* Ba2ZnSn2OS6 [P21/c]: ML-r2SCAN meta-GGA intensity of the strongest IR band 547 km/mol